cesium rubidium phosphide CsRbP3 (Fmmm), (133) facet, from the bulk band edges
functional: ML-r2SCAN+rVV10
E_vac − E_VBM: 2.80 eV

KCr2SiAgS6 (Fddd)
functional: ML-r2SCAN
modulus of rigidity (G): 22.0 GPa

amorphous Ge0.49Se0.22Sb0.17S0.12
functional: ML-r2SCAN with HSE06's shift
remark: a learned potential made the glass; this method failed a lab check
estimated optical gap E_opt from Tauc extrapolation: 0.48 eV

CaSc2O4 (Fd-3m)
functional: ML-r2SCAN
ε(0): 15.3

Mn2Sn2Ir2PdSe (P4mm)
functional: ML-r2SCAN
ΔHf: -0.33 eV per atom

Li2ReBr6 (P3121)
functional: ML-r2SCAN+rVV10
estimated VBM–CBM gap: 1.72 eV

Mn4Zn3As12O36 (P-62c)
functional: ML-r2SCAN+U
hole mass: 14.9 m0

ordered SrSe0.25S0.75 (C2/m)
functional: ML-r2SCAN+rVV10
mean κ_lat at 300 K with no phonon–isotope scattering (r2SCAN phonon BTE): 8.1 W/(m·K)

(001) intermetallic V4GaAl4 surface (I4/mmm)
functional: ML-RPBE
E_ads(C) from RPBE: 1.76 eV

PdSb2(111) (Pa-3) on In2Ge2O7(110) (C2/m)
functional: ML-r2SCAN+rVV10 with HSE06 band edges
remark: this method failed a lab check
n-type SBH: 0.30 eV

Cu2ZnSnS4(001) (I-4) covered by MgTe2(100) (Pa-3)
functional: ML-r2SCAN+rVV10 with HSE06 band edges
valence band offset ΔEv (positive if lower in Cu2ZnSnS4): -0.02 eV

CaAlIO6 (P312), substitutional N impurity at the O site (N_{O})
functional: ML-r2SCAN with HSE06 band edges
remark: further charges may be stable
acceptor ionization energy (−/0): 3.17 eV